Formula & Space group & Method & Plasma frequency [eV] \\
\hline
Ti$_3$Co$_2$Pt & No. 123 & ML-r²SCAN & 3.74 \\